Neural-network predictions.

When orthorhombic Be4SiO3N2 in Cmc21, no. 36 is calculated with ML-r²SCAN, the E_form is -2.3 eV/atom.

We ran ML-r²SCAN on tetragonal Sr2PWO6 in P4/mbm, no. 127 and found that its E_form is -2.6 eV/atom.

We ran ML-r²SCAN on cubic Ca12Au6Al in Im-3, no. 204 and found that its E_form is -0.6 eV/atom.

We ran ML-r²SCAN on tetragonal Ti2Ga5Si in P-4m2, no. 115 and found that its E_form is -0.4 eV/atom.

We ran ML-r²SCAN on TmRu4O12 in P321 and found that its E_form is -1.4 eV/atom.

We ran ML-r2SCAN+U+rVV10 on NaCoF6 in R-3m and found that its E_form is -1.9 eV/atom.

We ran ML-r²SCAN on Ba5LaTh25P32 in P3m1 and found that its E_form is -1.6 eV/atom.

We ran ML-r²SCAN on orthorhombic Ta3V3In2Bi in Fmm2, no. 42 and found that its E_form is 0.0 eV/atom.

We ran ML-r²SCAN on orthorhombic Sc2Pt5Ge3 in Cmc21, no. 36 and found that its E_form is -0.9 eV/atom.

We ran ML-r2SCANh on Cu2MgSnS4 in Pmn21 and found that its E_form is -0.8 eV/atom.

We ran ML-HSE06+D3 on trigonal Bi4GeSe7 in P-3m1, no. 164 and found that its E_form is -0.4 eV/atom.

We ran ML-r2SCANh on monoclinic Cd2Hg2TeO3 in C2, no. 5 and found that its E_form is -0.6 eV/atom.

We ran ML-r²SCAN on orthorhombic Mn2La6P in Cccm, no. 66 and found that its E_form is -0.3 eV/atom.

We ran ML-r2SCAN+rVV10 on rhombohedral TaPd3 in R-3m, no. 166 and found that its E_form is -0.4 eV/atom.

We ran ML-PBEsol on rhombohedral GeV4Se8 in R3, no. 146 and found that its E_form is -0.6 eV/atom.

We ran ML-r2SCAN+rVV10 on NSb in Pnma and found that its E_form is 0.2 eV/atom.

We ran ML-r²SCAN on monoclinic Sr3LaB8Os8 in P21/m, no. 11 and found that its E_form is -0.3 eV/atom.

We ran ML-r²SCAN on cubic Ir3Al3Ge4 in Im-3m, no. 229 and found that its E_form is -0.4 eV/atom.

We ran ML-r2SCAN+rVV10 on monoclinic K2UPuSe4 in P2/m, no. 10 and found that its E_form is -1.7 eV/atom.

When monoclinic Fe4CoAs2Te2 in Cm, no. 8 is calculated with ML-r²SCAN, the E_form is -0.1 eV/atom.

We ran ML-r²SCAN on AlGe3N5 in Cm and found that its E_form is -0.4 eV/atom.

When tetragonal RaGdGa2O5 in P4/mmm, no. 123 is calculated with ML-r2SCAN+U, the E_form is -2.7 eV/atom.

We ran ML-r²SCAN on tetragonal Pt12AgSn3 in P4/mmm, no. 123 and found that its E_form is -0.3 eV/atom.

We ran ML-r²SCAN on Ti3AlSr2 in P21/m and found that its E_form is 0.0 eV/atom.